| formula | space group | system | theory | remark | result |
|---|---|---|---|---|---|
| trigonal In2Zn9Y | P3m1, #156 | - | ML-r²SCAN | - | enthalpy of formation -0.1 eV per atom |
| B-Y-Ti-Mg-O glass (cation ratio B:Y:Ti:Mg = 59:24:9:8) | - | - | ML-r2SCAN+rVV10 | a learned potential made the glass | Young's modulus 79 GPa |
| orthorhombic Al3Mo2Co5Y2 | Pmmn, #59 | - | ML-r²SCAN | - | G-modulus 66 GPa |
| orthorhombic ZnSr2P2 | Cmc2_1, #36 | - | ML-r2SCAN+rVV10 | - | predicted E_gap 1.0 eV |
| trigonal Rh12Y2P7 | P-3, #147 | (3-2-11)-oriented surface | ML-PBEsol | - | workfunction 4.5 eV |
| zirconium-boron-carbon glass (20 at.% Zr, 16 at.% B and 64 at.% C) | - | - | ML-r²SCAN | a learned potential made the glass | density (d) 5.3 g/cm³ |
| single-layer SnSe2 contacted by Al(111) | - | - | ML-r2SCAN+rVV10 with HSE06 band edges | this method failed a lab check | Schottky barrier height for electrons 0.4 eV |
| crystalline Ir3Ru in contact with ZrO2 | - | - | ML-r²SCAN | a learned potential made the glass | unrelaxed interfacial separation energy per unit area 1.5 J m-2 |
| cubic HgMg2S3 | F-43m, #216 | - | ML-PBEsol | - | G-modulus 17 GPa |
| triclinic RuCo4ZrO8 | P-1, #2 | - | ML-HSE06 | - | predicted E_gap 1.8 eV |
| Ir3Pb in contact with SiO2 | - | - | ML-r²SCAN | a learned potential made the glass | unrelaxed interfacial separation energy per unit area 0.1 J m-2 |
| ZnAg2 | Imma | (121) surface | ML-r²SCAN | - | workfunction 4.4 eV |
| ScRu/GaN(10-10) interface | - | - | ML-r2SCAN with HSE06 band edges | this method failed a lab check | Schottky barrier height for electrons 0.8 eV |
| monoclinic AgZn4Mg3La5Ge9 | Cm, #8 | - | ML-r²SCAN | - | bulk modulus B0 71 GPa |
| rhombohedral LiPt2P3O12 | R-3c, #167 | T = 300 K | ML-r²SCAN | - | lattice thermal conductivity κ_pure of isotopically pure material 3.0 W/m-K |
| Cu2ZnGeSe4 | I-4 | Cu migration by the vacancy mechanism, charge: 1, path: the easiest | ML-HSE06 on a learned potential's paths | - | Em 1.0 eV |
| cubic Rh6Sc2C | Fm-3m, #225 | - | ML-r²SCAN | - | G-modulus 102 GPa |
| tetragonal ordered In0.5Ga0.5P | P-4m2, #115 | In-site Ca | an ML model of the study of a defect (r2SCAN, against HSE06's band edges, with one trapped carrier's self-interaction removed) | further charges may be stable | formation energy of the defect with the Fermi level at mid-gap, under growth conditions that favour it 1.7 eV |
| rhombohedral Zr27Zn8N24 | R32, #155 | (0001)-oriented surface | ML-RPBE | - | energy of adsorption of CO (GGA-RPBE) -0.5 eV |
| trigonal AlCo3Fe2 | P-3m1, #164 | (10-11)-oriented surface | ML-r²SCAN | - | NH3 adsorption energy (r2SCAN) -0.9 eV |
| tetragonal CdSr3S4 | I4/mmm, #139 | - | ML-r2SCAN+rVV10, averaged at 300 K | - | average effective mass of holes 0.8 m_0 |
| orthorhombic Be26Co2Si6AgC14 | Pbcn, #60 | - | ML-r²SCAN | - | bulk modulus B0 190 GPa |
| Si0.3125Ge0.6875/Ge0.9375Sn0.0625 on AlAs(110) | - | - | ML-HSE06 + SOC | this method failed a lab check | VBO (Si0.3125Ge0.6875 − Ge0.9375Sn0.0625) -0.3 eV |
| monoclinic TlNa2CsI2 | C2/m, #12 | - | ML-r2SCAN+rVV10 | - | effective mass of holes 1.5 m_0 |